Estimated by a model fitted to DFT

estimated HSE06 run on 3C-SiC, 1NN complex of an interstitial Cl atom with La at a site normally held by C finished: binding energy for all-neutral constituents = 2.03 eV
ML-estimated HSE06 run on sapphire (Al2O3), nearest-neighbour pair of a single F interstitial and one P atom in place of a host Al atom (remark: shallow levels aren't counted) finished: transition level below conduction band (-1/-3) = 1.6 eV
ML-HSE06 run on wurtzite GaN [P63mc], nearest-neighbour configuration of a single Ca atom replacing Ga and the N interstitial (remark: shallow levels aren't counted) finished: +1/0 ionization level above the VBM = 0.96 eV
ML-HSE06 run on baddeleyite (ZrO2), C at an O site paired with a Sn_Zr substitution finished: binding energy, neutral complex from neutral partners = 0.95 eV